# Machine-learning estimates for materials that may not exist

ML-r2SCAN+U run on F6GaIn2 (P-1) (remark: without LO-TO splitting) finished: highest zone-center phonon = 542 cm-1
ML-HSE06 run on Cs2C2 (cesium acetylide) (Pnma) finished: predicted band gap = 4.37 eV
ML-r2SCAN+rVV10 run on amorphous As30Te39Se31 (at.%) (remark: a learned potential made the glass) finished: Young's modulus = 16.9 GPa
ML-r2SCAN run on Cr2O2S (Pnnm), paired O-on-S and S-on-O antisites, charge: 0 finished: energy to exchange two nearby atoms = 3.42 eV
ML-r2SCAN run on Au3Lu3Sb4 (R3m) finished: formation energy = -0.79 eV/atom
an ML model of a learned potential run on amorphous Ge13Si27Se60 (at.%) finished: density = 3.46 g/cm³
ML-r2SCAN+rVV10 with HSE06 band edges run on Pb(001)/SrF2(111) stack finished: electron barrier = 3.50 eV
ML-r2SCAN run on amorphous Si60Ti40 oxynitride with 31% N (remark: a learned potential made the glass) finished: formation energy = -2.29 eV/atom
ML-r2SCAN with HSE06's shift run on amorphous Ge26Si41As7Se26 (remark: a learned potential made the glass; this method failed a lab check) finished: predicted Tauc gap = 1.05 eV
ML-r2SCAN run on MgCu4LiGa2 (R-3m) finished: plasma frequency = 7.85 eV
an ML model of a dielectric-dependent hybrid+SOC run on SrZrO3/SrTi0.25Zr0.75O3 heterostructure grown on AgTaO3(001) (remark: this method failed a lab check) finished: electron barrier from the first layer into the second = -0.90 eV
ML-r2SCAN run on amorphous Ge5B27Se68 (at.%) (remark: a learned potential made the glass) finished: static dielectric constant = 7.10
ML-r2SCAN+rVV10 run on amorphous HfO2–Sc2O3 (86.4 mol% HfO2, 13.6 mol% Sc2O3) (remark: a learned potential made the glass) finished: formation energy = -3.76 eV/atom
ML-r2SCAN+rVV10 run on As10Ga7ScSe27 (Pnma) finished: formation energy = -0.41 eV/atom
ML-r2SCAN+rVV10 with HSE06 band edges run on Pd2Si(10-10) [P-62m] on MgF2(100) [P42/mnm] (remark: this method failed a lab check) finished: electron barrier = 2.88 eV
ML-r2SCAN+rVV10 with HSE06 band edges run on SrAgP(10-10) [P63/mmc]/CrCl3(0001) [R-3] heterostructure finished: valence offset (film less substrate) = 3.16 eV
ML-DD-RSH-CAM run on Li8Nb7O24Ta (R3), Mo-for-Ta substitution (remark: further charges may be stable) finished: transition level above valence band (+1/0) = 4.19 eV
ML-HSE06 run on InS6Y3 (R-3), (14-50) surface plane, from the bulk band edges finished: ionization potential = 6.57 eV
ML-r2SCAN run on Fe4MnO (P-3m1), (11-21) surface plane finished: work function = 4.16 eV
ML-r2SCAN run on amorphous SiO2–La2O3 (88.3 mol% SiO2, 11.7 mol% La2O3) (remark: a learned potential made the glass) finished: formation energy = -3.09 eV/atom
ML-r2SCAN+rVV10 with HSE06 band edges run on NbSe2–1L-PtSe2 interface (remark: this method failed a lab check) finished: electron barrier = 1.34 eV
ML-r2SCAN with hybrid band edges run on a-GaO0.6N0.6 gate dielectric on 1L-WS2 (remark: a learned potential made the glass; this method failed a lab check) finished: electron barrier = -0.16 eV
ML-HSE06 run on Nb2Ni2O7 (C2/m), (010) surface plane, from the bulk band edges finished: ionization potential = 7.79 eV
ML-HSE06 on a learned potential's paths run on B2O6RuV (R-3), vacancy-mediated O self-diffusion, ion charge: -2, path: the easiest finished: migration barrier = 1.52 eV
ML-HSE06 run on Na2MgAlF7 (Imma) finished: electronic permittivity = 1.86
ML-r2SCAN+rVV10 run on amorphous WO3–Na2O–GeO2–Al2O3 (82.2 mol% WO3, 8.9 mol% Na2O, 6.7 mol% GeO2, 2.2 mol% Al2O3) (remark: a learned potential made the glass) finished: density = 5.17 g/cm³
ML-r2SCAN+rVV10 run on P-4m2 InGaP2(100) [zincblende (110)] on P42/nmc HfO2(100), fit 4 (remark: this method failed a lab check) finished: work of separation = 0.94 J/m²
ML-r2SCAN run on BaCaOs6Sb2Sc6Ti2 (P4mm) finished: resistivity at 300 K = 28.3 μΩ cm
ML-r2SCAN with HSE06 band edges run on CaMg3O4 (P-43m), Nd-for-Ca substitution, in the growth regime where the defect forms most readily (remark: further charges may be stable) finished: formation energy with Fermi level in mid gap = -1.06 eV
ML-r2SCAN+rVV10 run on BaLa2S2Si2 (R-3m), paired S-on-Ba and Ba-on-S antisites, charge: 0 finished: energy to exchange two nearby atoms = 6.18 eV
ML-HSE06 run on amorphous Si0.76Al0.24O1.54N0.23 (remark: a learned potential made the glass) finished: predicted gap with tail states = 5.15 eV
ML-r2SCAN run on Ba2MoNbO6 (Fm-3m) finished: shear modulus = 97 GPa